According to ML-r²SCAN+rVV10 and r²SCAN, Ba2MgS3 (No. 164) has an electron polaron binding of 74 meV.
According to ML-r²SCAN, YCsO3 (No. 2) has a predicted least direct gap slope with log volume of -2.1 eV.
At the ML-r²SCAN+rVV10 shifted to the HSE06 gap level, C5Ag12IN3O2 (P21) shows a direct absorption at 589 nm of 3 per μm.
At the ML-r²SCAN+U level, Ag2CoMnO4 (No. 10) shows a Curie Weiss temperature of 29 K.
At the ML-r²SCAN level, YPd2Ga2 (No. 15) shows a density of 7.9 g/cm³.
According to ML-r²SCAN, CoRhPtZn (No. 194) has an interband ε2 (0.5 eV) of 50.
At the ML-HSE06 level, Cr2Zr3O8(As2O7)2 (No. 2) shows a predicted least direct gap of 4.0 eV.
At the ML-r²SCAN level, BaMg2Fe2N4 (No. 11) shows a volume of 14 Å³ per atom.
According to ML-r²SCAN, AuGaF6 (R-3) has a predicted gap slope with log volume of -1.1 eV.
At the ML-r²SCAN+rVV10, against HSE06's band edges level, Fe on Al's site in Ag3InAl2Se6 (I-4) shows a defect's deepest level, from the nearer band edge of 0.6 eV.
At the ML-r²SCAN level, TiIBr (No. 156) shows a volume of 31 Å³ per atom.
According to ML-r²SCAN+rVV10, Sr2ZnTe2IrF5 (Cc) has a cohesive energy with spin-orbit coupling of 4.5 eV/atom.